Estimates, from a fitted model

Columns: ML-estimated electrical resistivity [μΩ cm]; ML-estimated volume per atom [Å³ per atom]
Nd₀.₈₃Y₀.₁₇ intermetallic = 78 33.7
YInPd2 = 29.6 19.04
TbFe2Si2 = 88 15.35
Pt2Pb = 58 18.52
EuTi₃Bi₈ intermetallic = 128 26.3
Sn₂Pb intermetallic = 33.5 29.8
Ag0.1Pt0.9 = 12.3 15.10
nickel osmium boride (Ni₀.₀₅Os₀.₉₅B₂) = 54 9.05
FeHO₄Ti₅ = 170 10.50
C₂GeHf₃ = 32.6 14.50
P₄Pd₂Sr = 128 18.84
sodium oxide (Na₃O) = 9.8 22.1
terbium indium scandium oxide (Tb₃In₀.₀₈Sc₀.₉₂O₀.₈₇) = 93 23.5
barium lithium tin germanide (BaLi₂Sn₂Ge₂) = 115 24.2
NaNi₄Sb₁₂ = 76 22.9
cesium iron antimonide (CsFe₂Sb₃) = 296 28.1